ML-HSE06 + SOC gives In₀.₆₈₇₅Ga₀.₃₁₂₅As₀.₅₆₂₅Sb₀.₄₃₇₅/AlGaSb (Al fraction 0.6875), coherently strained to (001)-oriented GaSb (remark: this method failed a lab check) a CBM of the second layer relative to the first layer of 1.12 eV.
ML-HSE06 + SOC predicts that CdS/AlAsSb (Sb fraction 0.9375), coherently strained to (001)-oriented In₀.₇₅Al₀.₂₅P (remark: this method failed a lab check) has a CBM of the second layer relative to the first layer of 0.84 eV.
ML-HSE06 + SOC gives Al₀.₀₆₂₅Ga₀.₉₃₇₅As₀.₃₁₂₅P₀.₆₈₇₅/In₀.₆₂₅Al₀.₀₆₂₅Ga₀.₃₁₂₅As₀.₆₂₅P₀.₃₇₅, coherently strained to (001)-oriented GaP (remark: this method failed a lab check) a CBM of the second layer relative to the first layer of -0.47 eV.
ML-HSE06 + SOC gives AlGaAs (Al fraction 0.4375)/InGaAs (In fraction 0.25), coherently strained to (110)-oriented In₀.₇₅Al₀.₂₅As (remark: this method failed a lab check) a CBM of the second layer relative to the first layer of -0.49 eV.
ML-HSE06 + SOC predicts that MgS/Al₀.₀₆₂₅Ga₀.₉₃₇₅P₀.₈₇₅Sb₀.₁₂₅, coherently strained to (001)-oriented GaAs (remark: this method failed a lab check) has a CBM of the second layer relative to the first layer of -0.40 eV.
ML-HSE06 + SOC gives In₀.₀₆₂₅Al₀.₁₂₅Ga₀.₈₁₂₅As₀.₃₁₂₅P₀.₆₈₇₅/AlP, coherently strained to (110)-oriented In₀.₁₂₅Ga₀.₈₇₅P (remark: this method failed a lab check) a CBM of the second layer relative to the first layer of -0.48 eV.
ML-HSE06 + SOC gives AlAs0.5Sb0.5/In0.5625Al0.4375P on InP(001) (remark: this method failed a lab check) a CBM of the second layer relative to the first layer of -0.21 eV.
ML-HSE06 + SOC gives Hg0.375Zn0.625S0.625Se0.375/Hg0.3125Zn0.6875Se on Ge(110) (remark: this method failed a lab check) a CBM of the second layer relative to the first layer of 0.08 eV.
ML-HSE06 + SOC gives ZnS₀.₁₈₇₅Se₀.₄₃₇₅Te₀.₃₇₅/In₀.₀₆₂₅Al₀.₉₃₇₅P₀.₆₈₇₅Sb₀.₃₁₂₅, coherently strained to (001)-oriented GaAs (remark: this method failed a lab check) a CBM of the second layer relative to the first layer of -0.19 eV.
ML-HSE06 + SOC gives SiGe (Ge fraction 0.9375)/InGaP (In fraction 0.5625), coherently strained to (001)-oriented Si₀.₅Ge₀.₅ (remark: this method failed a lab check) a CBM of the second layer relative to the first layer of 0.05 eV.
ML-HSE06 + SOC predicts that Zn0.625Cd0.375Se/Hg0.1875Cd0.5Mg0.3125S on Zn0.625Cd0.375Se(001) (remark: this method failed a lab check) has a CBM of the second layer relative to the first layer of -0.23 eV.
ML-HSE06 + SOC gives In₀.₅Al₀.₅As₀.₃₁₂₅P₀.₆₈₇₅/Al₀.₅₆₂₅Ga₀.₄₃₇₅As₀.₄₃₇₅Sb₀.₅₆₂₅, coherently strained to (001)-oriented In₀.₂₅Al₀.₇₅As (remark: this method failed a lab check) a CBM of the second layer relative to the first layer of 0.19 eV.
ML-HSE06 + SOC gives ZnS0.625Te0.375/Al0.6875Ga0.3125As on GaAs(001) (remark: this method failed a lab check) a CBM of the second layer relative to the first layer of 0.15 eV.
ML-HSE06 + SOC gives InAlSb (In fraction 0.3125)/InGaSb (In fraction 0.3125), coherently strained to (001)-oriented GaAs (remark: this method failed a lab check) a CBM of the second layer relative to the first layer of 0.04 eV.
ML-HSE06 + SOC gives AlSb/GaP on InP0.8125Sb0.1875(110) (remark: this method failed a lab check) a CBM of the second layer relative to the first layer of -0.78 eV.
ML-HSE06 + SOC predicts that GaAs/In0.1875Al0.8125As on AlAs0.9375P0.0625(001) (remark: this method failed a lab check) has a CBM of the second layer relative to the first layer of 0.16 eV.
ML-HSE06 + SOC gives Al0.375Ga0.625As/In0.3125Al0.6875As on InP(001) (remark: this method failed a lab check) a CBM of the second layer relative to the first layer of 0.22 eV.
ML-HSE06 + SOC gives In0.75Ga0.25As/In0.9375Al0.0625As0.5P0.5 on InP(001) (remark: this method failed a lab check) a CBM of the second layer relative to the first layer of 0.27 eV.
ML-HSE06 + SOC gives AlGaAs (Al fraction 0.5625)/AlPSb (Sb fraction 0.3125), coherently strained to (001)-oriented GaAs (remark: this method failed a lab check) a CBM of the second layer relative to the first layer of -0.40 eV.
ML-HSE06 + SOC predicts that Al₀.₅₆₂₅Ga₀.₄₃₇₅As₀.₉₃₇₅P₀.₀₆₂₅/Al₀.₇₅Ga₀.₂₅As₀.₈₇₅Sb₀.₁₂₅, coherently strained to (110)-oriented GaP₀.₁₂₅Sb₀.₈₇₅ (remark: this method failed a lab check) has a CBM of the second layer relative to the first layer of 0.22 eV.
ML-HSE06 + SOC predicts that In₀.₆₂₅Ga₀.₃₇₅P₀.₈₇₅Sb₀.₁₂₅/GaAsP (P fraction 0.25), coherently strained to (001)-oriented GaAs (remark: this method failed a lab check) has a CBM of the second layer relative to the first layer of 0.18 eV.
ML-HSE06 + SOC predicts that InGaAs (In fraction 0.5)/In₀.₈₁₂₅Ga₀.₁₈₇₅As₀.₃₇₅P₀.₆₂₅, coherently strained to (001)-oriented GaSb (remark: this method failed a lab check) has a CBM of the second layer relative to the first layer of 0.22 eV.
ML-HSE06 + SOC predicts that InAlAs (In fraction 0.1875)/GaAsSb (Sb fraction 0.5625), coherently strained to (001)-oriented AlAs (remark: this method failed a lab check) has a CBM of the second layer relative to the first layer of 0.03 eV.
ML-HSE06 + SOC predicts that In₀.₆₈₇₅Al₀.₀₆₂₅Ga₀.₂₅As/AlGaSb (Al fraction 0.8125), coherently strained to (001)-oriented In₀.₃₁₂₅Ga₀.₆₈₇₅As (remark: this method failed a lab check) has a CBM of the second layer relative to the first layer of 0.73 eV.
ML-HSE06 + SOC gives AlGaSb (Al fraction 0.6875)/InAsSb (Sb fraction 0.0625), coherently strained to (001)-oriented GaAs (remark: this method failed a lab check) a CBM of the second layer relative to the first layer of -0.60 eV.
ML-HSE06 + SOC gives InAs0.5P0.5/Hg0.5Zn0.5Se on InAs0.8125Sb0.1875(001) (remark: this method failed a lab check) a CBM of the second layer relative to the first layer of -0.25 eV.
ML-HSE06 + SOC predicts that InAlAs (In fraction 0.375)/In₀.₁₂₅Al₀.₁₂₅Ga₀.₇₅Sb, coherently strained to (001)-oriented GaAs (remark: this method failed a lab check) has a CBM of the second layer relative to the first layer of -0.12 eV.
ML-HSE06 + SOC gives SiGe (Ge fraction 0.40625)/GaAsSb (Sb fraction 0.125), coherently strained to (110)-oriented Si₀.₇₅Ge₀.₂₅ (remark: this method failed a lab check) a CBM of the second layer relative to the first layer of 0.15 eV.
ML-HSE06 + SOC predicts that GaAsSb (Sb fraction 0.9375)/In₀.₅Al₀.₃₇₅Ga₀.₁₂₅As, coherently strained to (001)-oriented AlSb (remark: this method failed a lab check) has a CBM of the second layer relative to the first layer of -0.32 eV.
ML-HSE06 + SOC predicts that SiGe (Ge fraction 0.125)/SiSn (Sn fraction 0.03125), coherently strained to (001)-oriented Ge (remark: this method failed a lab check) has a CBM of the second layer relative to the first layer of -0.02 eV.
ML-HSE06 + SOC gives AlGaAs (Al fraction 0.0625)/InAlAs (In fraction 0.125), coherently strained to (001)-oriented InP (remark: this method failed a lab check) a CBM of the second layer relative to the first layer of 0.44 eV.
ML-HSE06 + SOC predicts that Hg0.375Zn0.625S0.9375Se0.0625/In0.125Al0.875As on In0.49Ga0.51As(001) (remark: this method failed a lab check) has a CBM of the second layer relative to the first layer of 0.84 eV.